Estimates, from a fitted model

# ML-estimated longitudinal sound velocity [km/s]; ML-estimated hardness [gigapascals]; ML-estimated Debye temperature [K]
LiHoGe 4.6, 4.39, 341
ScTaO4 6.6, 8.4, 510
InS3 3.6, 2.07, 220
CrGeSc3 6.0, 6.3, 398
ZrSn 4.7, 5.1, 294
Ni4Sb10.2Sn1.8 4.2, 4.36, 236
ZrCoMo 5.3, 8.1, 316
Si0.97Tb0.03Te 3.5, 2.06, 227
RbBaReCO7 3.4, 2.64, 227
Ca3Ir2(SiO4)3 6.7, 12.8, 539
TaNbSe 4.0, 4.29, 273
Mg2Ag2SiO5 5.7, 6.2, 407
LuNi0.93Co0.07Sb 4.5, 6.6, 314